| compound | space group | theory | largest principal value of ωp [eV] |
|---|---|---|---|
| TiBe2Nb3Ge12 | Pmm2 | ML-r2SCAN meta-GGA | 3.20 |
| Hf2Al5GaNi7F | P63/mmc, hexagonal | ML-r2SCAN meta-GGA | 4.11 |